Predictions of a model fitted to DFT (not first-principles results)

Calculations on the (10-10) surface of Mg4RhPt (R-3) with ML-DFT (r2SCAN) yield a surface energy γ of 1.14 J m⁻².